Estimated by a model fitted to DFT

{"compound": "cubic YZn (100) grown on cubic MgS (100)", "method": "ML-estimated r2SCAN+rVV10", "remark": "this method failed a lab check: work of separation", "W_sep [J/m^2]": 1.54}
{"compound": "P42/mnm MoO2(001) on I-42m Ag2BaGeS4(001)", "method": "ML-estimated r2SCAN+rVV10", "remark": "this method failed a lab check: work of separation", "W_sep [J/m^2]": 0.93}
{"compound": "I4/mmm NbPd3(112) on P-3m1 Ba5Ta4O15(0001)", "method": "ML-estimated r2SCAN+rVV10", "remark": "this method failed a lab check: work of separation", "W_sep [J/m^2]": 1.2}
{"compound": "Pm-3m HfIr3(110) on Cmcm Fe3Al2Si4(021)", "method": "ML-estimated r2SCAN+rVV10", "W_sep [J/m^2]": 5}
{"compound": "orthorhombic Ba2ZnAs2 (010) grown on cubic Li2AgSb (110)", "method": "ML-estimated r2SCAN+rVV10", "W_sep [J/m^2]": 0.65}
{"compound": "fcc Th (111) grown on hexagonal Mo2GaC (0001)", "method": "ML-estimated r2SCAN+rVV10", "W_sep [J/m^2]": 3.99}
{"compound": "cubic TmAu (111) grown on CsCl-type TbZn (110)", "method": "ML-estimated r2SCAN+rVV10", "W_sep [J/m^2]": 2.16}
{"compound": "hexagonal Ti2AlC (0001) grown on trigonal Pr2O3 (0001)", "method": "ML-estimated r2SCAN+rVV10", "remark": "this method failed a lab check: work of separation", "W_sep [J/m^2]": 2.27}
{"compound": "Ga (010)/ZrSi2 (001) interface", "method": "ML-estimated r2SCAN+rVV10", "remark": "this method has passed no lab check, and failed one on pairs that react", "W_sep [J/m^2]": 1.97}
{"compound": "cubic LaPb3 (100) grown on cubic AgSbF6 (100)", "method": "ML-estimated r2SCAN+rVV10", "remark": "this method failed a lab check: work of separation", "W_sep [J/m^2]": 2.68}
{"compound": "Tl (0001)/HfC (110) interface", "method": "ML-estimated r2SCAN+rVV10", "remark": "this method has passed no lab check, and failed one on pairs that react", "W_sep [J/m^2]": 1.97}
{"compound": "Pd (111)/Mo2N (101) interface", "method": "ML-estimated r2SCAN+rVV10", "remark": "this method has passed no lab check, and failed one on pairs that react", "W_sep [J/m^2]": 3.69}